ML-DFT-r2SCAN gives non-crystalline Si–Mg–O–N (21.6 at.% Si, 20.7 at.% Mg, 45.6 at.% O and 12.1 at.% N) (remark: a learned potential made the glass) a predicted band gap including tail states of 3.40 eV.

ML-DFT-r2SCAN predicts that non-crystalline Si–B–Nb–O–N (21.9 at.% Si, 12.6 at.% B, 6.1 at.% Nb, 22.6 at.% O and 36.9 at.% N) (remark: a learned potential made the glass) has a zero-frequency dielectric constant of 8.3.

ML-HSEsol gives Ca₃CdS₄ (space group P4̄3m, no. 215) a predicted bandgap energy of 3.68 eV.

ML-DFT-r2SCAN predicts that a dilute Ba solute in Hf (space group P6/mmm) has a solution enthalpy referenced to the pure solute element of 3.09 eV.

ML-r2SCAN with hybrid band edges predicts that the GaN/amorphous Hf₀.₉Ca₀.₁O₁.₉ interface (remark: a learned potential made the glass; this method failed a lab check) has an electron injection barrier of 1.93 eV.

ML-r2SCAN+rVV10 gives cubic CdSe (100) with a SrGeO₃ (101̄) overlayer (remark: this method failed a lab check) an ideal work of separation of 0.67 J m-2.

ML-r2SCAN+rVV10 gives C₉H₉N₃O₅ (space group P1̄, no. 2) a hole effective mass of 9.1 m₀.

ML-DFT-r2SCAN gives a dilute Ti solute in Mo (space group Pm-3n) a solution enthalpy referenced to the pure solute element of -0.58 eV.

ML-DFT-r2SCAN predicts that the (101) surface of RhIr3Ga2 (space group I41/acd) has a surface energy per unit area of 2.09 J m-2.

ML-r2SCAN+rVV10 predicts that C13O14N2 (space group P-1) has a hole effective mass of 7.6 m₀.

ML-r2SCAN+rVV10 gives Sn7InTe8 (space group Fm-3m) a formation enthalpy of -0.28 eV atom⁻¹.

ML-DFT-r2SCAN gives the neutral N vacancy in Zn₃WN₄ (space group P4̄3m, no. 215) (nitrogen chemical potential at its upper limit) a formation energy of 3.19 eV.

ML-r2SCAN+rVV10 with HSE06 band edges predicts that monolayer h-BN on CoSi2(111) (remark: this method failed a lab check) has a Schottky barrier to the conduction band of 3.82 eV.

ML-r2SCAN+rVV10 gives Cd₄BeO₅ (space group R3m, no. 160) a hole effective mass of 2.11 m₀.

ML-DFT-HSE06 predicts that Ca₃In₂O₆ (101) (space group I4/mmm, no. 139) (from the bulk band edges) has an ionization potential of 5.34 eV.

ML-DFT-r2SCAN predicts that NaLiNb₂O₆ (space group P6₃/mmc, no. 194) has a predicted bandgap energy of 3.10 eV.